# Learned estimates of DFT results for known or invented materials

At the ML-HSE06 + spin-orbit coupling level, a ZnTe/MgS heterostructure (substrate: Si(001)) (remark: this method failed a lab check) shows a hole barrier from the first layer into the second layer of 2.54 eV. At the ML-HSE06 + spin-orbit coupling level, InAs0.5P0.5/In0.3125Al0.6875As0.875P0.125 on InP(110) (remark: this method failed a lab check) shows a hole barrier from the first layer into the second layer of 0.20 eV. At the ML-HSE06 + spin-orbit coupling level, an InGaAs (In fraction 0.375)/Si heterostructure (substrate: InP(001)) (remark: this method failed a lab check) shows a hole barrier from the first layer into the second layer of -0.01 eV. According to ML-HSE06 + spin-orbit coupling, an AlAsP (P fraction 0.5625)/In0.375Al0.5Ga0.125As0.9375P0.0625 heterostructure (substrate: GaSb(110)) (remark: this method failed a lab check) has a hole barrier from the first layer into the second layer of -0.23 eV. At the ML-HSE06 + spin-orbit coupling level, In0.3125Al0.6875As0.9375P0.0625/GaP0.5625Sb0.4375 on Ge(110) (remark: this method failed a lab check) shows a hole barrier from the first layer into the second layer of -0.56 eV. According to ML-HSE06 + spin-orbit coupling, a SiGe (Ge fraction 0.5625)/SiGe (Ge fraction 0.9375) heterostructure (substrate: Si0.59375Ge0.40625(001)) (remark: this method failed a lab check) has a hole barrier from the first layer into the second layer of -0.40 eV. At the ML-HSE06 + spin-orbit coupling level, an In0.375Ga0.625As0.375Sb0.625/GaP heterostructure (substrate: GaSb(001)) (remark: this method failed a lab check) shows a hole barrier from the first layer into the second layer of 0.27 eV. At the ML-HSE06 + spin-orbit coupling level, a ZnTe/CdSSe (Se fraction 0.75) heterostructure (substrate: Hg0.4375Mg0.5625Se(001)) (remark: this method failed a lab check) shows a hole barrier from the first layer into the second layer of 0.94 eV. According to ML-HSE06 + spin-orbit coupling, an In0.75Al0.25As0.875Sb0.125/MgSTe (Te fraction 0.5625) heterostructure (substrate: InAs(110)) (remark: this method failed a lab check) has a hole barrier from the first layer into the second layer of 1.08 eV. According to ML-HSE06 + spin-orbit coupling, an In0.3125Al0.3125Ga0.375P/ZnSeTe (Te fraction 0.125) heterostructure (substrate: ZnSe(001)) (remark: this method failed a lab check) has a hole barrier from the first layer into the second layer of 0.05 eV. According to ML-HSE06 + spin-orbit coupling, an AlAs/InGaAs (In fraction 0.625) heterostructure (substrate: Zn0.125Cd0.875Se(001)) (remark: this method failed a lab check) has a hole barrier from the first layer into the second layer of -0.35 eV. At the ML-HSE06 + spin-orbit coupling level, an Al0.5Ga0.5As0.25Sb0.75/Al0.1875Ga0.8125As0.125Sb0.875 heterostructure (substrate: InP(001)) (remark: this method failed a lab check) shows a hole barrier from the first layer into the second layer of -0.24 eV. According to ML-HSE06 + spin-orbit coupling, an InGaSb (In fraction 0.25)/InAsP (P fraction 0.8125) heterostructure (substrate: InP0.75Sb0.25(001)) (remark: this method failed a lab check) has a hole barrier from the first layer into the second layer of 0.99 eV. According to ML-HSE06 + spin-orbit coupling, an In0.125Ga0.875As0.5625Sb0.4375/InGaSb (In fraction 0.3125) heterostructure (substrate: InP(001)) (remark: this method failed a lab check) has a hole barrier from the first layer into the second layer of -0.58 eV. According to ML-HSE06 + spin-orbit coupling, an InAs0.1875P0.75Sb0.0625/Al0.6875Ga0.3125As0.75Sb0.25 heterostructure (substrate: InP(110)) (remark: this method failed a lab check) has a hole barrier from the first layer into the second layer of -0.11 eV. At the ML-HSE06 + spin-orbit coupling level, an InAlAs (In fraction 0.6875)/In0.125Al0.875As0.5Sb0.5 heterostructure (substrate: In0.25Al0.75As(001)) (remark: this method failed a lab check) shows a hole barrier from the first layer into the second layer of -0.23 eV.